Predictions of a model fitted to DFT (not simulated directly)

When a (110)-oriented K5GaSe4 surface [Fm-3m] is calculated with ML-r2SCAN+rVV10, the ionization potential (IP) is 3.3 eV. When a (11-20)-oriented ordered ZnSe0.8S0.2 surface [P3m1] is calculated with ML-r2SCAN+rVV10, the ionization potential (IP) is 6.1 eV. We ran ML-r2SCAN+rVV10 on a (10-10)-oriented Tl2Sn2S5 surface [P-3m1] and found that its ionization potential (IP) is 5.6 eV. When a (10-1)-oriented NaYI4 surface [P2/c] is calculated with ML-r2SCAN, the ionization potential (IP) is 6.7 eV. We ran ML-r2SCAN+rVV10 on a (0001)-oriented PtSiS3 surface [R-3] and found that its ionization potential (IP) is 6.1 eV. When a (110)-oriented LiMg3Fe5HgO10 surface [P-1] is calculated with ML-r2SCAN+U+rVV10, the ionization potential (IP) is 4.3 eV. When a (0001)-oriented CaGa12O19 surface [P63/mmc] is calculated with ML-r2SCAN, the ionization potential (IP) is 6.1 eV. We ran ML-r2SCAN on a (010)-oriented ZnSn2O5 surface [Cmcm] and found that its ionization potential (IP) is 7.0 eV. When a (110)-oriented ordered InAs0.8P0.2 surface [Cm] is calculated with ML-r2SCAN, the ionization potential (IP) is 5.2 eV. We ran ML-r2SCAN+rVV10 on a (001)-oriented NdBi2O4Br surface [P4/mmm] (remark: 4f levels left out) and found that its ionization potential (IP) is 7.0 eV. When a (011)-oriented HfNI surface [Pmmn] is calculated with ML-r2SCAN, the ionization potential (IP) is 5.9 eV. When the (121) surface of Na4Bi6Te2O23 [P4/m] is calculated with ML-r2SCAN+rVV10, the ionization potential (IP) is 6.4 eV. When a (11-1)-oriented FrKSnS3 surface [C2/m] is calculated with ML-r2SCAN+rVV10, the ionization potential (IP) is 4.8 eV. We ran ML-r2SCAN on the (0001) surface of SrPtUO6 [P-31c] and found that its ionization potential (IP) is 3.9 eV. When the (112) surface of BaSnTe2 [I4/mcm] is calculated with ML-r2SCAN, the ionization potential (IP) is 4.2 eV. We ran ML-r2SCAN on a (001)-oriented Mg2HgSr2Se5 surface [I-4m2] and found that its ionization potential (IP) is 5.9 eV. We ran ML-r2SCAN on a (101)-oriented Be2SiO4 surface [Pnma] and found that its ionization potential (IP) is 7.7 eV. When a (312)-oriented ordered In0.25Al0.75P surface [I-42m] is calculated with ML-r2SCAN, the ionization potential (IP) is 5.8 eV. When the (100) surface of Li6InN3 [P-1] is calculated with ML-r2SCAN+rVV10, the ionization potential (IP) is 3.2 eV. We ran ML-r2SCAN on the (0001) surface of SrNbSbO6 [P-31c] and found that its ionization potential (IP) is 5.3 eV. When the (001) surface of AcCdPSe [Pmmn] is calculated with ML-r2SCAN+rVV10, the ionization potential (IP) is 5.1 eV. We ran ML-r2SCAN on a (010)-oriented ZnAlON surface [Pmm2] and found that its ionization potential (IP) is 5.5 eV. When the (001) surface of Sr2HfO4 [I4/mmm] is calculated with ML-r2SCAN+rVV10, the ionization potential (IP) is 4.4 eV. We ran ML-r2SCAN on a (100)-oriented ordered Mg0.875Zn0.125In2Cl4 surface [C2/m] and found that its ionization potential (IP) is 5.7 eV.